Estimated by a model fitted to DFT

* Sc2O3 [Ia-3], +3 state of Mn on interstitial sites, bixbyite: surrogate HSE06 diffusion barrier 1.31 eV
* HfO2 [P21/c], Se hopping via vacancies, monoclinic, on O's site, paired with a vacancy of O, charge +2: ML-predicted r2SCAN energy barrier for diffusion (excluding formation) 2.76 eV
* zinc-blende CdTe, nearest-neighbor pair of a Na_Cd substitution and an iodine atom occupying a tellurium site: ML-predicted HSE06 binding energy (positive if they attract) (between neutral defects) 2.13 eV
* SnO2, 0 state of interstitial S, rutile: ML-estimated r2SCAN hopping barrier for long-range diffusion 0.74 eV
* SnO [P4/nmm], vacancy-mediated S diffusion, tetragonal, on O's site, paired with a vacancy of O, charge 0: surrogate r2SCAN migration enthalpy 1.95 eV
* A-type La2O3, nearest-neighbour configuration of an extra N atom between lattice sites and the K_i defect: ML-HSE06 (remark: shallow levels aren't counted) transition level above valence band (+2/0) 2.41 eV
* wurtzite ZnO, substitutional gallium on the zinc sublattice next to a manganese atom at an interstitial site: surrogate HSE06 (remark: shallow levels aren't counted) transition level above valence band (+3/+2) 1.07 eV
* MgO [Fm-3m], C on O's site next to a vacancy of Mg: ML-estimated HSE06 reaction energy gain for C_O(0) + v_Mg(-2) → C_O–v_Mg(-2) 0.58 eV
* monoclinic ZrO2, nearest-neighbor pair of a sodium atom occupying a zirconium site and a nitrogen atom occupying an oxygen site: ML-HSE06 defect-pair binding energy for N_O(-1) + Na_Zr(-3) → N_O–Na_Zr(-4) -0.9 eV
* CaF2 [Fm-3m], nearest-neighbour configuration of substitutional Te on the F site and a single N atom replacing F: ML-predicted HSE06 (remark: shallow levels aren't counted) ε(+7/+5) referenced to the valence band edge 0.41 eV
* bulk 2H-MoS2, Fe_Mo-Ni_Mo complex: ML-HSE06 (remark: shallow levels aren't counted) -1/-2 thermodynamic level (from VBM) 1.15 eV
* germanium, 1NN complex of the Zn_Ge substitutional defect with substitutional In on the Ge site: estimated HSE06 (remark: shallow levels aren't counted) -2/-3 level relative to the VBM 0.61 eV
* ZrSiO4 [I41/amd], extra, interstitial lithium atom beside tellurium at an oxygen site: ML-estimated HSE06 charge-neutral pair binding energy 0.7 eV
* bixbyite Y2O3, interstitial Cu next to interstitial Li: ML-HSE06 pair binding energy for a Fermi level at mid-gap -0.09 eV
* sapphire (Al2O3), C_Al-Cu_i complex: ML-HSE06 (remark: shallow levels aren't counted) (+1/0) level measured from the valence band maximum 4.16 eV
* wurtzite GaN, As_N substitution paired with zirconium at a gallium site: ML-predicted HSE06 binding energy of the neutral pair -0.14 eV